Machine-learning estimates for real and hypothetical materials (not first-principles results).

Compound; Space group; System; Theory; Remark; Trap level E_t − E_v (+1/0) [eV]
WZnN₂; P6₃/mmc; hydrogen interstitial; ML-DD-RSH-CAM; further charges may be stable; 0.94
CeMo2O8; P-31c; N on O's site; ML-HSE06; further charges may be stable; 1.53
AlN; F-43m; Ni on Al's site; ML-HSE06; further charges may be stable; 0.55
LaCuMg2S4; Cmcm; Cu on S's site; ML-HSE06; further charges may be stable; 1.62
calcium magnesium metasilicate; C2/c; phosphorus-for-silicon substitution; ML-r2SCAN with HSE06 band edges; further charges may be stable; 5.17
zinc gallate; Fd-3m; aluminum-for-gallium substitution; ML-r2SCAN with HSE06 band edges; further charges may be stable; 0.66
Sn₂CaF₆; P-1; holmium-for-calcium substitution; ML-r2SCAN+rVV10 with HSE06 band edges; "further charges may be stable; 4f levels left out"; 3.29
gurimite (barium orthovanadate); -; fluorine-for-oxygen substitution; ML-DD-RSH-CAM; further charges may be stable; 3.80
Ta₄Sr₅O₁₅; P-3m1; vacant oxygen site; ML-DD-RSH-CAM; further charges may be stable; 5.22
WS2; R3m; Br on S's site; ML-r2SCAN+rVV10 with HSE06 band edges; further charges may be stable; 1.24
NaCuHgGeS4; I-4; interstitial H; ML-HSE06; further charges may be stable; 1.47
BiCa₃N; Pm-3m; tellurium-for-bismuth substitution; ML-HSE06; further charges may be stable; 1.02
Ba₅Te₄S; Immm; lanthanum-for-barium substitution; ML-HSE06; further charges may be stable; 2.37
Ti₄Y₃HoO₁₄; C2/c; antisite holmium on the titanium sublattice; ML-r2SCAN with HSE06 band edges; "further charges may be stable; 4f levels left out"; 0.54
Ca3Ge4; P63/m; Sb on Ge's site; ML-HSE06; further charges may be stable; 0.66
BaYCuTe3; Cmcm; F on Te's site; ML-HSE06; further charges may be stable; 1.15